Machine-learning estimates, not calculations

monoclinic HfO2 (space group P21/c), nearest-neighbor pair of a Ta_Hf substitution and scandium on the hafnium site; ML-estimated HSE06; complex binding energy with E_F at mid-gap 0.29 eV